At the ML-r2SCAN meta-GGA level, the interface between crystalline CrMo and amorphous Al2O3 (remark: a learned potential made the glass; this method failed a lab check) shows an effective work function (EWF) of 4.13 eV. According to ML-r2SCAN meta-GGA, PbMg39O40 in Fmmm has a mh* of 2.28 m0.